- Ba2Ca3Ce4Al14Si7 (No. 155): ML-r2SCAN ħω_p 2.0 eV
- Gd2O3 (110) contacted by Co2Si (001): ML-r2SCAN+rVV10 with HSE06 band edges (remark: this method failed a lab check; 4f levels left out) n-type barrier height 1.8 eV